{"formula": "SrCa2Zn2Fe11Ge7", "sg": "R-3m", "xc": "ML-r2SCAN", "maximum Drude plasma frequency [eV]": 2.40}
{"formula": "Ti6Mn3Ga2Si6Ge2", "sg": "#71", "xc": "ML-r2SCAN", "maximum Drude plasma frequency [eV]": 2.37}